Surrogate-model predictions

Formula  Functional  Remark  Work of separation [J/m^2]
Pnma MoGe2(001) on Cmce Ga(111)  ML-predicted r2SCAN+rVV10  -  2.7
RbAlF$_4$(111) with a GeS(100) overlayer  ML-predicted r2SCAN+rVV10  -  0.3
AgMg(110)/delafossite-type PtCoO$_2$(11$\bar{2}$0) interface  ML-predicted r2SCAN+rVV10  this method has passed no lab check, and failed one on pairs that react  2.7
I4/mcm Zr2Ni(101) on Cmcm ScSi(111)  ML-predicted r2SCAN+rVV10  -  3.5
SrHfO$_3$(010) with a TlBr(100) overlayer  ML-predicted r2SCAN+rVV10  -  0.8
Cu$_2$CdGeSe$_4$(001) with a Ge(100) overlayer  ML-predicted r2SCAN+rVV10  -  0.7
cubic HfO$_2$(110) with a SrGd$_2$O$_4$(001) overlayer  ML-predicted r2SCAN+rVV10  -  1.7
RbErO$_2$(0001) with a TaP(101) overlayer  ML-predicted r2SCAN+rVV10  this method failed a lab check: work of separation  0.6
WC(10$\bar{1}$0) with a Sc$_5$Ge$_3$(10$\bar{1}$0) overlayer  ML-predicted r2SCAN+rVV10  -  3.6
Cmmm Ta5B6(010) on I4/m Ti5Te4(110)  ML-predicted r2SCAN+rVV10  -  1.9
Cmcm ZrSi2(010) on I41/a SrMoO4(112)  ML-predicted r2SCAN+rVV10  this method failed a lab check: work of separation  1.8
Cr(111) with a Li(110) overlayer  ML-predicted r2SCAN+rVV10  -  2.1